1. trigonal RbTiSe2 (space group P-3m1, trigonal), (20-21) surface: ML-r2SCAN+rVV10 vacuum work function 2.77 eV